# Output of a DFT surrogate for real and hypothetical materials (not simulated directly)

Q: What does ML-r²SCAN+rVV10 with HSE06 band edges give for a film of SiC (110) [F-43m] on CdTe (110) [F-43m]?
A: The valence offset (film less substrate) is -0.64 eV.

Q: What does ML-r²SCAN+rVV10 give for orthorhombic Ba<sub>2</sub>OI<sub>2</sub> (Ibam) (evaluated at temperature T = 300 K)?
A: The isotopically pure lattice thermal conductivity is 0.92 W/(m K).

Task: estimate the ML-r²SCAN+rVV10 result for glassy 58.7Ta<sub>2</sub>O<sub>5</sub>–34.9SiO<sub>2</sub>–6.3HfO<sub>2</sub> (mol%) (remark: a learned potential made the glass).
Answer: Young's modulus 85 GPa

Q: What does ML-HSE06+SOC give for the Mg<sub>0.3125</sub>Zn<sub>0.6875</sub>S/GaP<sub>0.75</sub>As<sub>0.25</sub> interface, coherently strained to (110)-oriented ZnSe (remark: this method failed a lab check)?
A: The electron barrier from the first layer into the second is 0.05 eV.

Task: estimate the ML-DFT-r2SCAN result for ZrZn on ZnSe(001).
Answer: interface energy 0.04 J/m²

Q: What does ML-DFT-r2SCAN give for ZrO<sub>2</sub> with a NbZn overlayer (remark: a learned potential made the glass)?
A: The unrelaxed work of separation is 1.56 J/m².

Q: What does ML-r²SCAN+rVV10 give for the AgMg (110)–C (001) (diamond type) interface (remark: this method failed a lab check)?
A: The work of separation is 2.44 J/m².

Q: What does ML-DFT-r2SCAN give for Rh alloyed with La (T = 650 K)?
A: The free energy of segregation to grain boundaries is -1.80 eV.

Task: estimate the ML-DFT-r2SCAN result for orthorhombic GaZn<sub>3</sub>Al<sub>7</sub>Gd<sub>2</sub> (Pmm2).
Answer: resistivity at 300 K 22.0 μΩ cm

Q: What does ML-r²SCAN+rVV10 give for glassy Ta<sub>61</sub>H<sub>28</sub>C<sub>11</sub> (ρ = 2.097 g/cm³) (remark: a learned potential made the glass)?
A: The Young's modulus is 187 GPa.

Task: estimate the ML-r²SCAN+rVV10 result for tetragonal BiHg<sub>2</sub>La (P4/mmm).
Answer: shear modulus 23.0 GPa

Task: estimate the ML-DFT-r2SCAN result for cubic PdCu<sub>7</sub> (Fm-3m).
Answer: bulk modulus 166 GPa